| formula | symmetry | case | method | remark | result |
|---|---|---|---|---|---|
| Am4 Hf1 N5 | I4, tetragonal | (130) slab | ML-r²SCAN | - | work function 2.5 eV |
| WNi9Ge2 | P4/mmm | - | ML-r²SCAN | - | plasma frequency 2.6 eV |
| CdF2(111) (fluorite structure)/Ru(0001) interface | - | - | ML-r²SCAN+rVV10 | this method failed a lab check | work of separation 1.0 J/m² |
| Ba2 Pd3 | Cmcm, orthorhombic | - | ML-HSE | - | estimated band gap 0.0 eV |
| Al1 Ge1 K1 O4 | Pna2_1, orthorhombic | - | ML-HSE | - | estimated band gap 5.8 eV |
| Al14 K1 Te2 Th6 Y2 | R-3m, rhombohedral | - | ML-r²SCANh | - | estimated band gap 0.0 eV |
| Ca7Sn8HgAs11 | P63/m | - | ML-r²SCAN+rVV10 | - | formation energy -0.7 eV per atom |
| amorphous Al2O3-La2O3-SiO2-TiO2 (32.5 mol% La2O3, 14 mol% SiO2 and 10.5 mol% TiO2, balance Al2O3) | - | - | ML-r²SCAN | a learned potential made the glass | estimated gap with tail states 3.7 eV |
| Ni1 O12 P4 Zn1 | P2, monoclinic | (101) slab, from the bulk band edges | ML-r²SCAN+U | - | ionization potential 9.1 eV |
| Mn5 O24 P6 V1 | P1, triclinic | - | ML-r²SCAN and HSE06 | - | electronic permittivity 3.5 |
| monolayer SnO/W(110) | - | - | ML-r²SCAN+rVV10 | - | unrelaxed work of separation 1.9 J/m² |
| double perovskite Ca2AlNbO6 | - | Co on the Nb site (Co_Nb) | ML-HSE | further charges may be stable | transition level above valence band (0/-1) 1.1 eV |
| Ca1 O6 S1 Sr1 Zn1 | F-43m, cubic | - | ML-r²SCAN | - | estimated band gap 3.1 eV |
| film of WRe on amorphous Al2O3 | - | - | ML-r²SCAN | a learned potential made the glass | unrelaxed work of separation 2.5 J/m² |
| Mg3Nb6O11(11-20) (P-3m1) with an YNiBi(110) (F-43m) overlayer | - | - | ML-r²SCAN+rVV10 | this method failed a lab check | work of separation 2.0 J/m² |
| Hg1 Te8 Zn7 | Pm, monoclinic | - | ML-G0W0 with spin-orbit coupling | - | estimated band gap 1.8 eV |
| Ni1 Sc1 Se3 Sr1 | Cmcm, orthorhombic | - | ML-r²SCAN | - | estimated band gap 0.0 eV |
| AlxGa1−xN (x = 0.125)/In0.0625Al0.25Ga0.6875N heterostructure, (0001) orientation, at the in-plane lattice constant of GaN | - | - | ML-HSE06+SOC | this method failed a lab check | hole barrier from the first layer into the second 0.0 eV |
| CsLaZnTe3 | Cmcm | Cu on Zn's site | an ML model of the study of a defect (r²SCAN, against HSE06's band edges, with one trapped carrier's self-interaction removed) | further charges may be stable | defect's formation energy in mid-gap, under the growth that favours it -0.1 eV |
| Al1 As4 Cu1 Si2 | Pc, monoclinic | (11-1) slab, from the bulk band edges | ML-HSE | - | ionization potential 5.3 eV |
| Ir1 Se6 Ta2 | C2/m, monoclinic | - | ML-r²SCAN+rVV10 | - | estimated band gap 0.0 eV |
| SrF2(111) (fluorite structure)/Cd(0001) interface | - | - | ML-r²SCAN+rVV10 | this method failed a lab check | work of separation 0.4 J/m² |
| C1 Ge2 La1 W2 | P4/mmm, tetragonal | - | ML-r²SCAN | - | bulk modulus 174 GPa |
| K2 P2 S6 Tl2 | C2/m, monoclinic | (10-1) slab, from the bulk band edges | ML-r²SCAN+rVV10 | - | ionization potential 5.0 eV |